At the ML-r2SCAN level, Sr₂Sc₂O₅ [P2₁/c] shows a predicted band gap of 4.0 eV.

According to ML-r2SCAN, SrGa₂Ge₃ [Pnma] has a predicted band gap of 0.1 eV.

According to ML-r2SCAN, Ce₁₀Nb₂Cu₃Ge₅ [P4₂/mmc] has a predicted band gap of 0.0 eV.

According to ML-PBEsol, Mo₃N₂ [R-3c] has a predicted band gap of 0.0 eV.

According to ML-r²SCAN+rVV10, Ga2SiTe5 [Pc] has a predicted band gap of 0.8 eV.

According to ML-r2SCAN, La₂Ni₅Bi₃As₃ [Cmmm] has a predicted band gap of 0.0 eV.

According to ML-r²SCAN+rVV10, Cs₂NiAl₄Si₂ [Ccce] has a predicted band gap of 0.0 eV.

At the ML-r²SCAN+rVV10 level, Cu₂TaGa [Fm-3m] shows a predicted band gap of 0.0 eV.